Predictions of a model fitted to DFT for known or invented materials (not first-principles results)

Task: estimate the ML-DFT (r2SCAN) result for As6Fe2Zr [Immm, #71].
Answer: vm 3.79 km s⁻¹

Q: What does ML-DFT (r2SCAN) give for Ca14GaGe7N24Sr2 [P21, #4]?
A: The vm is 4.14 km s⁻¹.